A fitted model's guesses (not simulated directly).

* Ag2HfIn (Fm-3m): ML-r2SCAN shear modulus 31 GPa
* monoclinic barium lanthanum indate (#14), neutral O-site vacancy (V(O)), in the oxygen-rich limit: ML-r2SCAN formation energy 4.4 eV
* Zr2SnN (P63/mmc), (0001) surface: ML-r2SCAN adsorption energy of CO by r2SCAN -3.2 eV
* orthorhombic gallium fluoride (#63), S substitutional on F (S(F)), growth conditions giving the lowest defect formation energy: ML-r2SCAN with HSE06 band edges (remark: further charges may be stable) formation energy with Fermi level in mid gap 1.9 eV
* hexagonal ZnNb₃Se₆ (112̄0) (#182): ML-r2SCAN+rVV10 work function 4.9 eV
* BL VTe₄I: ML-r2SCAN+rVV10 (remark: this method failed a lab check) work of separation 0.29 J/m²
* Ca2YC8 (Immm), (114) surface: ML-r2SCAN work function 2.6 eV
* monoclinic Na₆In₂P₃N (#14): ML-r2SCAN shear modulus 21 GPa
* tetragonal Cs₂CdBr₂F₂ (#139): ML-r2SCAN+rVV10 mean electron effective mass 0.5 electron masses
* Ta2Ti3V5Mo5 (Pmm2), (113) surface: ML-r2SCAN surface energy 2.6 J/m²
* Co(0001)/YTaO₄(010) (M′-fergusonite type) stack: ML-r2SCAN+rVV10 (remark: this method failed a lab check) work of separation 0.8 J/m²
* YbF5 (C2/c): ML-r2SCAN+rVV10 (remark: without LO-TO splitting) highest zone-center phonon frequency 642 cm⁻¹